Estimates from a network trained on simulations for known or invented materials (not simulated directly):

ML-r2SCAN with HSE06 band edges predicts that c-BN(110) contacted by Cd (remark: this method failed a lab check) has a φ$_{Bn}$ of 1.8 eV. ML-DFT-r2SCAN predicts that Ca$_5$Ga$_2$ [Ibam, No. 72] has a heat of formation of -0.3 eV/atom.